Machine-learning estimates, not calculations

With estimated HSE06, we obtain for a nearest-neighbor Al_Ge–Au_Ge pair in Ge-I a pair binding energy (positive means attraction) for (Al_Ge-Au_Ge)′′ formed from Al_Ge′ + Au_Ge′ of 0.22 eV. Calculations on interstitial vanadium diffusion in ordered crystalline InGaZnO4 (space group P2/m) (+3 charge state) with ML-r2SCAN yield a migration barrier of 1.1 eV. Calculations on a nearest-neighbor W_Sr–Mn_i pair in tetragonal SrTiO3 (space group I4/mcm) with surrogate HSE06 (remark: shallow levels aren't counted) yield an E_c − ε(2+/+) of 0.63 eV. With ML-estimated HSE06, we obtain for a nearest-neighbor Ag_Si–O_i pair in c-Si a pair binding energy (positive means attraction) for (Ag_Si-O_i)• formed from Ag_Si• + O_i× of 0.64 eV. With ML-r2SCAN, we obtain for Mo_i diffusion in rutile TiO2 (space group P42/mnm) (+3 charge state) a migration barrier of 1.79 eV. With surrogate HSE06, we obtain for a nearest-neighbor F_As–V_As pair in cubic BAs (space group F-43m) (remark: shallow levels aren't counted) an ε(+/0) − E_v of 0.91 eV. With ML-HSE06, we obtain for a nearest-neighbor Sc_Ga–Fe_i pair in α-GaN a pair binding energy (positive means attraction) for (Sc_Ga-Fe_i)× formed from Sc_Ga× + Fe_i× of 0.34 eV. With ML-HSE06, we obtain for a nearest-neighbor In_Al–Ta_La pair in rhombohedral LaAlO3 (space group R-3c) (remark: shallow levels aren't counted) an ε(−/2−) − E_v of 5.21 eV. Calculations on Fe on La's site next to interstitial Fe in hexagonal La2O3 (space group P-3m1) with ML-estimated HSE06 (remark: shallow levels aren't counted) yield an ε(3+/2+) − E_v of 1.58 eV. Calculations on Zr_i diffusion in zinc-blende GaAs (space group F-43m) (neutral) with surrogate r2SCAN yield a migration barrier of 1.72 eV. Calculations on a nearest-neighbor F_O–P_O pair in monoclinic HfO2 (space group P21/c) with ML-HSE06 (remark: shallow levels aren't counted) yield an E_c − ε(6+/4+) of 3.96 eV. Calculations on a nearest-neighbor Fe_Al–Cr_i pair in alpha-Al2O3 with estimated HSE06 yield a pair binding energy (positive means attraction) for (Fe_Al-Cr_i)× formed from Fe_Al′ + Cr_i• of 1.41 eV. Calculations on Ti migration by the interstitial mechanism in YOF (space group R-3m) (rhombohedral, charge +3) with ML-predicted r2SCAN yield a migration barrier of 2.2 eV. Calculations on Ba on Sc's site next to Nb on Sc's site in cubic Sc2O3 (space group Ia-3) with ML-estimated HSE06 yield a pair binding energy (positive means attraction) for neutral pair from neutral constituents of 3.62 eV. With ML-predicted HSE06, we obtain for a nearest-neighbor F_O–N_i pair in HfZrO4 (space group Pc) (ordered arrangement of the alloy atoms) (remark: shallow levels aren't counted) an ε(3+/2+) − E_v of 1.78 eV. Calculations on a nearest-neighbor Ga_Al–Te_N pair in 2H-AlN with ML-predicted HSE06 yield a pair binding energy (positive means attraction) for (Ga_Al-Te_N)•• formed from Ga_Al× + Te_N•• of 0.23 eV. Calculations on Cl on S's site next to In on Mo's site in 2H-MoS2 (space group P63/mmc) with ML-estimated HSE06 yield a pair binding energy (positive means attraction) for (Cl_S-In_Mo)′ formed from Cl_S• + In_Mo′′ of 1.36 eV. With estimated HSE06, we obtain for a nearest-neighbor Ga_C–V_C pair in 4H-SiC a pair binding energy (positive means attraction) for (Ga_C-V_C)• formed from Ga_C′ + V_C•• of 2.1 eV. With ML-HSE06, we obtain for a nearest-neighbor Ga_Si–Y_Si pair in alpha-quartz SiO2 (remark: shallow levels aren't counted) an ε(+/0) − E_v of 1.09 eV. With estimated HSE06, we obtain for Sc on Zn's site next to Zr on Zn's site in zinc-blende ZnS (space group F-43m) (remark: shallow levels aren't counted) an E_c − ε(+/0) of 0.33 eV. Calculations on Pd migration by the interstitial mechanism in CaF2 (space group Fm-3m) (fluorite-type, charge +2) with surrogate r2SCAN yield a migration barrier of 2.03 eV. Calculations on a nearest-neighbor Mg_Ge–Sb_Si pair in zinc-blende SiGe (space group F-43m) (ordered arrangement of the alloy atoms) with estimated HSE06 yield a pair binding energy (positive means attraction) for (Mg_Ge-Sb_Si)′ formed from Mg_Ge′′ + Sb_Si• of 1.07 eV. Calculations on a nearest-neighbor La_W–Nb_W pair in 2H-WS2 (space group P63/mmc) with surrogate HSE06 yield a pair binding energy (positive means attraction) for neutral pair from neutral constituents of 0.7 eV. Calculations on a nearest-neighbor La_Hf–Y_Hf pair in zircon-type HfSiO4 with surrogate HSE06 yield a pair binding energy (positive means attraction) for (La_Hf-Y_Hf)× formed from La_Hf• + Y_Hf′ of 0.29 eV. With ML-predicted HSE06, we obtain for a nearest-neighbor In_Sn–Mg_Sn pair in cassiterite (SnO2) a pair binding energy (positive means attraction) for n-type limit, E_F = E_c of -0.79 eV. With surrogate r2SCAN, we obtain for Ni migration by the interstitial mechanism in ZrO2 (space group P42/nmc) (tetragonal, charge +2) a migration barrier of 2.4 eV. With ML-predicted HSE06, we obtain for migration of the Cl_P–V_P pair in zinc-blende InP (space group F-43m) (+3 charge state) a migration barrier of 2.24 eV. Calculations on migration of the B_Ni–V_Ni pair in orthorhombic NiSi (space group Pnma) with ML-estimated r2SCAN yield a migration barrier of 2.02 eV. With surrogate HSE06, we obtain for a nearest-neighbor Sc_C–N_i pair in cubic diamond (C) (remark: shallow levels aren't counted) an ε(2+/+) − E_v of 0.27 eV. Calculations on F on O's site next to Sc on Zn's site in wurtzite ZnO (space group P63mc) with ML-estimated HSE06 yield a pair binding energy (positive means attraction) for neutral pair from neutral constituents of -0.66 eV. Calculations on interstitial H next to interstitial Li in β-Si3N4 (space group P63/m) with ML-predicted HSE06 yield a pair binding energy (positive means attraction) for neutral pair from neutral constituents of 3.85 eV. With ML-predicted HSE06, we obtain for Fe on Be's site next to Ge on Be's site in wurtzite BeO (space group P63mc) a pair binding energy (positive means attraction) for (Fe_Be-Ge_Be)•• formed from Fe_Be× + Ge_Be•• of 0.03 eV.